ML-r²SCAN+U predicts that Y₆PuO₁₂ (space group P6₃mc, No. 186) has a vibrational Helmholtz energy A_vib at 298 K of 31 meV/atom.
ML-DFT-r2SCAN predicts that ordered Li₂Nb₃Sb₀.₅As₀.₅ (space group Imm2, No. 44) has a vibrational Helmholtz energy A_vib at 298 K of 1 meV/atom.
ML-r²SCAN+rVV10 predicts that Na2CdS2 (space group P3m1) has a vibrational Helmholtz energy A_vib at 298 K of -25 meV/atom.
ML-DFT-r2SCAN predicts that Zr₄CuP (space group P4/mcc, No. 124) has a vibrational Helmholtz energy A_vib at 298 K of -19 meV/atom.